Approximate values from a learned model for real and hypothetical materials (not calculations)

According to ML-r2SCAN, CaGaNi2Pt6H2 in Cmmm, orthorhombic has a shear modulus μ of 69 GPa.

At the ML-r2SCAN level, Nb7TaFe8 in Pm-3m, cubic shows a shear modulus μ of 66 GPa.

According to ML-r2SCAN, PrNd3 in I4/mmm, tetragonal has a shear modulus μ of 17.0 GPa.

According to ML-r2SCAN, MgCr3Ni2S8O4 in Pnma, orthorhombic has a shear modulus μ of 38.3 GPa.